Estimates, from a fitted model

Each compound, then its ML-estimated C_12 [GPa]
DyCo2H3I4O19: 33
Mo3Sb3.93Te3.07: 61
Li3Pt2Br3O13: 29
Au0.82Fe0.18: 130
Mo0.8Ni0.2: 200
Sc21Al8Bi7C12: 60
Te0.9Se0.1O3: 27
PrZnNi: 56
gallium(I) bromide: 11
Ti0.9V0.1: 90
Co3Sn3TeO11: 110
Cu1.9Ni0.1O [Pn-3m]: 110
Cu0.98Au0.02: 120
IrBr4: 16
Cr0.6Ru0.4 [Im-3m, No. 229]: 150
MnCrFeO4: 140
Sb4.36Te2.64Mo3: 64
Sr2C: 14
Ba0.96Ni0.04Se: 18
Sr14Hf2P3As3O9: 39
La3Co2O3F9: 72
F2: 3.6
Si2Rh: 150
Nb6.21Ni6.79: 150
NaBaF3 [Pm-3m, No. 221]: 31
Ti3Pt0.4Au0.6: 90
Tm2MnZnS5: 50
Sn3I [Fm-3m, No. 225]: 24
Fe0.57Ni0.43: 130
Ce0.97Gd0.03O2 [Fm-3m, No. 225]: 110
CsI2F11: 9